Output of a DFT surrogate for known or invented materials (not first-principles results)

monolayer WS2 on Sb(0001) was studied in ML-r²SCAN+rVV10, where its energy per unit area to separate the interface into unrelaxed slabs equals 0.25 J/m^2. Zn on Cu's site in CuGa2AsTe2 (I-4m2) was studied in ML-HSE06 hybrid DFT (remark: further charges may be stable), where its (+/0) donor level above the valence band equals 0.95 eV. Rb10Cd2Sn3Te6S4 (P21) was studied in ML-HSE06 hybrid DFT, where its estimated bandgap energy equals 2.28 eV. Within ML-r²SCAN with HSE06's shift, amorphous Y80Al20 oxide (remark: a learned potential made the glass; this method failed a lab check) is found to have an estimated Tauc gap energy ET of 5.38 eV. Within ML-r²SCAN with hybrid band edges, the 4H-SiC/a-La0.6Si0.4O1.46N0.16 interface (remark: a learned potential made the glass; this method failed a lab check) is found to have a conduction band discontinuity (La0.6Si0.4O1.46N0.16 relative to 4H-SiC) of 1.36 eV. amorphous AlSiOxNy (Al:Si = 68:32, O:N = 83:17) was studied in ML-r2SCAN meta-GGA (remark: a learned potential made the glass), where its energy of formation equals -2.68 eV atom⁻¹. O migration by the vacancy mechanism in CdLu2O4 (Cmcm) (charge: -2, path: the easiest) was studied in ML-HSE06 on a learned potential's paths, where its diffusion energy barrier equals 0.89 eV. Within ML-HSE06 hybrid DFT, amorphous SiTiOxNy (Si:Ti = 88:12, O:N = 64:36) (remark: a learned potential made the glass) is found to have an estimated Eg including tail states of 3.08 eV. cubic TiNiSn (110) contacted by cubic Ta3Al2C (100) was studied in ML-r²SCAN+rVV10 with HSE06 band edges (remark: this method failed a lab check), where its n-SBH equals 0.11 eV. Within ML-GW (G0W0 from r²SCAN), ErInO3 (R3c) (remark: 4f levels left out) is found to have an estimated bandgap energy of 4.58 eV. Within ML-r2SCAN meta-GGA, Nd9V14Ge6Ir2Ru6 (Pbcm) is found to have an intraband plasma frequency of 1.45 eV. amorphous Al0.72Mg0.23Si0.05O1.41 was studied in ML-r2SCAN meta-GGA (remark: a learned potential made the glass), where its energy of formation equals -3.06 eV atom⁻¹. Within ML-r²SCAN+rVV10, amorphous Y0.94Ca0.06O1.47 (remark: a learned potential made the glass) is found to have a mass density (ρ) of 4.95 g/cm^3. Within ML-r2SCAN meta-GGA, SrSi7N10 (P1) is found to have a static relative permittivity of 14.0. V2WO8 (C2/m) was studied in ML-r2SCAN meta-GGA, where its electron band mass equals 0.80 m0. Within ML-r2SCAN meta-GGA, the (211) surface of Cu8Ga (I4/mmm) is found to have a work function φ of 4.52 eV. The (010) surface of Sr2VN3 (C2/c) was studied in ML-r2SCAN meta-GGA, where its ionization energy equals 2.36 eV. amorphous Ga29Ge16Te44S11 was studied in ML-r²SCAN+rVV10 (remark: a learned potential made the glass), where its mass density (ρ) equals 5.08 g/cm^3. Within ML-r²SCAN+rVV10, Ba3LaZr2Ti2N8 (C2/m) is found to have a B0 of 118 GPa. Within ML-r2SCAN meta-GGA, Sr3Cu9AgAu2 (R-3m) is found to have an intraband plasma frequency of 4.11 eV. Within ML-r2SCAN meta-GGA, a-HfO2 with a crystalline Os3Tc metal gate (remark: a learned potential made the glass) is found to have a work per unit area to separate the interface without relaxation of 1.85 J/m^2. The (100) facet of RhVO4 (P43) (from the bulk band edges) was studied in ML-HSE06 hybrid DFT, where its ionization energy equals 7.54 eV. Within ML-HSE06 on a learned potential's paths, Ag diffusion via vacancies in AgFeO2 (P63/mmc) (ion charge: 2, path: the easiest) is found to have a diffusion energy barrier of 0.56 eV. Within ML-r2SCAN meta-GGA, Sc2Mn3Si (P63/mmc) is found to have an estimated bandgap energy of 0.00 eV. a-SiO2 with a Nb3Zr metal gate was studied in ML-r2SCAN meta-GGA (remark: a learned potential made the glass; this method failed a lab check), where its effective gate work function φm,eff equals 3.80 eV. Co2PRuO6 (P-62m) (at T = 300 K) was studied in ML-r²SCAN+U, where its lattice thermal conductivity κ_pure of isotopically pure material equals 8.4 W/(m·K). Within ML-r²SCAN with HSE06 band edges, BaSi on Ga2AsSb(001) (remark: this method failed a lab check) is found to have an n-SBH of -0.03 eV. Pb2Ta2O7 (Ima2) was studied in ML-r2SCAN meta-GGA, where its rigidity modulus equals 73 GPa. GaAs/GaAs0.4375P0.5625 on In0.25Al0.75P(110) was studied in ML-HSE06 + SOC (remark: this method failed a lab check), where its valence band step from GaAs0.4375P0.5625 to GaAs equals 0.35 eV. The (001) facet of BaV2(Mn2O7)2 (P-1) (from the bulk band edges) was studied in ML-HSE06 hybrid DFT, where its ionization energy equals 8.01 eV. Within ML-r²SCAN+rVV10, PbSb2TeS2 (Pnma) (temperature: 300) is found to have a lattice contribution to the thermal conductivity at room temperature (directional average, single isotope per element, r2SCAN + BTE) of 0.71 W/(m·K). Ba7Mg7Sn15Se44 (P1) (temperature: 300) was studied in ML-r2SCAN meta-GGA, where its lattice contribution to the thermal conductivity at room temperature (directional average, single isotope per element, r2SCAN + BTE) equals 0.52 W/(m·K).